Estimates, from a fitted model

For each compound: ML-estimated hardness [GPa]; ML-estimated atomic volume [Å^3]
Co0.4Rh0.6Ru: 2.7 13.2
CsGd2K3Te5: 1.0 40
Sc2Rh2Pd4B: 6.3 14.3
Fe2InZr2: 7.2 17.6
MoO4Sc6: 8 13.7
Cd2Na2O9Te3: 2.8 15.7
Ir0.993Pt0.009Os0.01Sb0.989S0.993: 13 18.2
InTe3Tl4: 1.1 32
AgCuGeHgS4: 2.0 21
BCCr2: 19 8.5
Ni3PtSi6: 9 13.6
Au2ErMn2: 2.8 18.8
CrSZr2: 6.6 17.6
Bi1.5Sb0.5Te3: 0.8 33
LaYS3: 2.9 24
Ti4.702Sn0.22Ge2.173Al0.906: 9 16.5
TiHfWC3: 26 11.0
Hf3Si: 11 19.6
Au2Ti3: 3.1 16.9
Bi6MoO12: 3.2 15.6
C4HfMnTaZr: 21 11.3
EuMg1.1Tl0.9: 1.6 29
Al4Fe: 5.6 14.7
Cu3Si: 7.7 11.9